Rough figures, taken from calculations and perturbed at random

compound  space group  system  method  remark  result
orthorhombic Si2N2O  -  nearest-neighbor pair of the silicon vacancy and substitutional fluorine on the oxygen sublattice  approximate HSE06  the host may rearrange around F_O–v_Si(0)  ε(0/-1) − E_V 2.59 eV
Nb  -  substitutional Sn on the Nb sublattice diffusing with a Nb vacancy, bcc  approximate r2SCAN  -  migration barrier (in all three dimensions) 0.43 eV
SnO2  -  interstitial K with charge +1, rutile  approximate r2SCAN  -  migration barrier (along [0 0 1]) 0.43 eV
α-quartz SiO2  -  C substituting for O in the first coordination shell of Ga at a site normally held by Si  approximate HSE06  C_O–Ga_Si(-3) may not be converged; C_O–Ga_Si can rearrange into a lower defect  -2/-3 thermodynamic level below the CBM 1.46 eV
diamond cubic Si  Fd-3m  Au on Si's site next to Ge on Si's site  approximate HSE06  -  binding energy for E_F pinned at mid-gap 0.27 eV
wurtzite AlN  -  Ga_Al-Li_Al pair  approximate HSE06  -  pair binding energy (Ga_Al(0) + Li_Al(-2) → Ga_Al–Li_Al(-2)) -0.51 eV
hexagonal GaN  -  single Si atom replacing Ga and a single N interstitial on neighbouring sites  approximate HSE06  -  +1/0 level, VBM-referenced 1.91 eV
C  Fd-3m  complex of substitutional As on the C site and C at an interstitial site at nearest-neighbour separation  approximate HSE06  -  binding energy (positive if they attract) (As_C(+1) + C_i(-1) → As_C–C_i(0)) 4.13 eV
zinc-blende SiGe  -  As substituting for Si next to interstitial H, an ordered alloy  approximate HSE06  As_Si–H_i(0) can rearrange into a lower defect; As_Si–H_i can rearrange into a lower defect  binding energy of the complex formed via As_Si(+1) + H_i(-1) → As_Si–H_i(0) 0.96 eV
β-Ga2O3  C2/m  Ca on Ga's site next to Cl on O's site  approximate HSE06  -  thermodynamic charge transition level (+1/0) from the valence band 0.82 eV
monoclinic ZrO2  -  one Sc atom in place of a host Zr atom as a nearest neighbour of C on the O sublattice  approximate HSE06  -  (+1/-3) level measured from the valence band maximum 2.94 eV
MgO  Fm-3m  Sc occupying one Mg site paired with N occupying one O site at nearest-neighbour distance  approximate HSE06  -  binding energy (positive if they attract) (Fermi level at the conduction band's bottom) 0.84 eV
α-Al2O3  R-3c  Ga_Al-Cu_i pair  approximate HSE06  -  position of the +2/+1 level above the VBM 2.92 eV
cubic Sc2O3  Ia-3  vacancy left by a missing Sc atom directly beside one N atom in place of a host O atom  approximate HSE06  -  fixed-charge binding energy (q = +4) 5.21 eV
bixbyite Y2O3  -  Zr at a site normally held by Y paired with Hf occupying one Y site at nearest-neighbour distance  approximate HSE06  -  fixed-charge binding energy for Hf_Y(0) + Zr_Y(0) → Hf_Y–Zr_Y(0) 0.3 eV
bixbyite In2O3  -  Ga replacing an In atom beside substitutional C on the O sublattice  approximate HSE06  C_O–Ga_In(+6) may not be converged; C_O(+6) may not be converged  binding energy for E_F pinned at mid-gap 1.44 eV
cubic BN  -  As interstitial carrying total charge +5  approximate r2SCAN  In r2SCAN a form with the displaced host atom further from the guest, or the host further rearranged, lies up to 1.0 eV below the lowest compact form  diffusion barrier (in all three dimensions) 7.51 eV
monoclinic HfO2  -  1NN complex of Zr on the Hf sublattice with Nb occupying one Hf site  approximate HSE06  -  binding energy for E_F pinned at mid-gap -0.11 eV
HfZrO4  Pc  Ta replacing a Hf atom beside a Sc atom occupying a Hf site, an ordered alloy  approximate HSE06  -  fixed-charge binding energy for Sc_Hf(0) + Ta_Hf(+1) → Sc_Hf–Ta_Hf(+1) 0.05 eV
hexagonal La2O3  P-3m1  Al on La's site next to Hf on La's site  approximate HSE06  a level of Hf_La(0) may be missing  binding energy of the neutral pair 0.84 eV
3C-SiC  -  diffusing Sn interstitials in charge state +2  approximate r2SCAN  The final single points moved r2SCAN's barrier by +0.29 eV, so it depends on the k-points, or on which electronic state a run finds; In r2SCAN another form that isn't compact lies up to 0.3 eV below the one that the barrier counts from; At the lowest form or the saddle a carrier is only weakly bound, and spreads over much of the supercell; At the highest saddle the closed shell isn't the lowest electronic state  migration energy (in all three dimensions) 3.62 eV
CaF2  Fm-3m  interstitial Na atoms carrying total charge +1, fluorite-type  approximate HSE06  -  kinetic barrier to long-range diffusion (in all three dimensions) 2.29 eV
wurtzite ZnO  P63mc  complex of substitutional F on the O sublattice and Li replacing a Zn atom  approximate HSE06  Li_Zn probably holds its hole too weakly here  reaction energy gain for F_O(+1) + Li_Zn(-1) → F_O–Li_Zn(0) 0.91 eV